Properties predicted by machine learning for real and hypothetical materials.

| crystal | space group | theory | 400–700 nm absorption cross section per volume of a sphere in water in the small-particle limit [μm²/μm³] |
|---|---|---|---|
| Y5HfSb6 | No. 1 | ML-r2SCAN+rVV10 | 11.6 |